README: all listed values are machine-learned estimates of what the stated method would give and should not be cited as calculations or measurements. Some random noise has been added.

We consider the first-neighbour pair formed by an extra Ni atom between lattice sites and a substitutional Ru atom in Ge (remark: all defects neutral), for which the ML-predicted HSE06 defect-pair binding energy is about 1.17 eV.
Within the ML-predicted HSE06 approximation, the interstitial-to-cluster binding energy for an extra vanadium atom between lattice sites held at a monovacancy with three Al substituted in its first shell in germanium (remark: all defects neutral) takes the value 2.5 eV.
ML-predicted r2SCAN interface segregation energy (referenced to the dopant inside the semiconductor, negative if the best interface site attracts it) for the Pd_i defect placed at the Cr3Si-on-Si(001) interface (remark: an idealized interface): -1.31 eV.
Property: pair binding energy (energy of the isolated neutral defects minus that of the neutral pair); system: a pair of adjacent defects in Ge comprising substitutional Bi on the Ge site and substitutional Br; ML-predicted HSE06 value: 1.45 eV.
Checked the ML-predicted HSE06 stepwise interstitial binding energy for the complex formed when Ti at an interstitial site joins the vacancy-centred InV cluster in Si (remark: all defects neutral) and got 2.5 eV.
Within the ML-predicted HSE06 approximation, the neutral-pair binding energy (positive when the pair is more stable than its separate neutral parts) for the nearest-neighbour pair of Au at a site normally held by Be and Ag at an interstitial site in wurtzite BeO takes the value about 6.11 eV.
For a system consisting of a single Ge atom replacing Zr immediately neighbouring a single Cl atom replacing O in ZrO2 (P21/c) (remark: all defects neutral), the ML-predicted HSE06 binding energy is 1.69 eV.
The ML-predicted HSE06 result for the neutral-pair binding energy (positive when the pair is more stable than its separate neutral parts) of ZnO (P63mc) with N at an interstitial site sitting right next to one Mn atom in place of a host Zn atom is 3.0 eV.
The predicted relaxed adhesion energy (work per area to split the interface, minimized over which surface keeps the impurity) for the Ag(001)/wurtzite-type ZnO(10-10) interface with Cl at a dose of 2.0e14 cm^-2 (remark: this method failed a lab check: a work of adhesion's change between two substrates), using ML-predicted r2SCAN+rVV10, is 0.9 J/m2.
Applied to Rh(001) deposited over 3.2e14 atoms/cm² of N on BaWO4(001) (scheelite structure) (remark: not checked against measurements), ML-predicted r2SCAN gives the relaxed work of separation (impurity left on the energetically preferred surface) as 0.3 J/m2.
For reference, the ML-predicted HSE06 defect-pair binding energy (all species neutral, positive for attraction) for a complex of a vacant lattice site and substitutional Ru at nearest-neighbour separation in Ge (Fd-3m) is 1.7 eV.
We report the ML-predicted r2SCAN interfacial dopant segregation energy for S at a site normally held by Si placed at the Pd-on-SiGe(001) interface (remark: an idealized interface) as -2.49 eV.
For Ta substituting for Mo next to a single Te atom replacing S in bulk 2H-MoS2 (remark: all defects neutral), the ML-predicted HSE06 pairwise binding energy is 0.1 eV.
